All values below are estimates from a machine-learned model of what the named method would give, not calculations or measurements. Some random noise has been added.

For a pair of adjacent defects in β-Ga2O3 comprising one Sb atom in place of a host Ga atom and Re occupying one Ga site, the ML-estimated HSE06 neutral binding energy (referenced to the two isolated neutral defects, positive if pairing is favoured) is -0.7 eV.
The ML-estimated HSE06 value of the neutral binding energy (referenced to the two isolated neutral defects, positive if pairing is favoured) for fluorite CeO2 containing one Ti atom in an interstitial position and Mo occupying one Ce site as nearest neighbours is about 1.80 eV.
This section concerns Mn at an interstitial site and one P atom in place of a host O atom in adjacent positions in the SnO2 (P42/mnm) lattice, whose complex binding energy (sum of the two neutral formation energies minus that of the neutral pair) in ML-estimated HSE06 is 2.85 eV.
For Cu substituting for In and substitutional Ge on the Ga site in adjacent positions in the InGaAs2 lattice, the neutral-pair binding energy (positive when the pair is more stable than its separate neutral parts) at the ML-estimated HSE06 level of theory is 0.7 eV.
The entry for the first-neighbour pair formed by a single N atom replacing O and an extra Li atom between lattice sites in polar orthorhombic HfO2 records the ML-estimated HSE06 neutral-state binding energy as 3.4 eV.
Here the defect binding energy (pair and separate parts all uncharged, positive means bound) for the O monovacancy next to Sc at a site normally held by Hf in HfSiO4 (I41/amd) is given by ML-estimated HSE06 as 4.1 eV.
In this work, the neutral complex binding energy for the 1NN complex of Cl on the O sublattice with the F_i defect in ZnO (P63mc) at the ML-estimated HSE06 level is 2.5 eV.
Applied to a single Pt interstitial as a nearest neighbour of the V_Zr defect in HfZrO4, ML-estimated HSE06 gives the neutral-pair binding energy (positive when the pair is more stable than its separate neutral parts) as 10.2 eV.
The complex binding energy (sum of the two neutral formation energies minus that of the neutral pair) that ML-estimated HSE06 assigns to the Mg_Sn substitutional defect adjacent to a single Fe interstitial in SnO2 is about 4.2 eV.
According to ML-estimated HSE06, the defect binding energy (pair and separate parts all uncharged, positive means bound) for the Cl_Se substitutional defect paired with the Ta-on-W substitution at nearest-neighbour distance in WSe2 (P63/mmc) equals 1.28 eV.
The ML-estimated HSE06 functional places the binding energy for the centre in TiO2 (I41/amd) resulting from the capture of C at an interstitial site by a vacancy on the O sublattice (remark: all defects neutral) at 2.32 eV.
For a defect pair in ZnTe (F-43m) with the Zr_i defect next to interstitial Ru (remark: all defects neutral), the ML-estimated HSE06 binding energy is 2.0 eV.
The binding energy (drop in energy from two distant neutral defects to one neutral pair) that ML-estimated HSE06 assigns to one Ca atom in place of a host Ga atom next to one Li atom in place of a host Zn atom in InGaZnO4 is -0.05 eV.
The entry for the 1NN complex of an empty Si lattice site with a single In atom replacing Si in Si3N4 (remark: all defects neutral) records the ML-estimated HSE06 defect-pair binding energy as 2.68 eV.
Property: complex binding energy (sum of the two neutral formation energies minus that of the neutral pair); system: interstitial Sc and the Sb-on-Te substitution side by side in ZnTe (F-43m); ML-estimated HSE06 value: 2.2 eV.
For an extra Ta atom between lattice sites as a nearest neighbour of substitutional Re on the Ti site in TiO2 (P42/mnm), the ML-estimated HSE06 neutral-state binding energy is 2.28 eV.
Applied to a complex of an extra C atom between lattice sites and the Zr-on-Hf substitution at nearest-neighbour separation in HfO2 (Pca21), ML-estimated HSE06 gives the pair binding energy (energy of the isolated neutral defects minus that of the neutral pair) as 0.6 eV.
